| Formula | Functional | Remark | Result |
|---|---|---|---|
| AlGaAs (Al content 62.5%)/GaAsSb (Sb content 25%) interface grown on GaAs(110) | ML-HSE06 + SOC | this method failed a lab check | ΔE_v (Al0.625Ga0.375As relative to GaAs0.75Sb0.25) -0.8 eV |
| InGaAs (In content 12.5%)/Al0.0625Ga0.9375As0.25P0.75 interface grown on GaAs(001) | ML-HSE06 + SOC | this method failed a lab check | ΔE_v (In0.125Ga0.875As relative to Al0.0625Ga0.9375As0.25P0.75) 0.3 eV |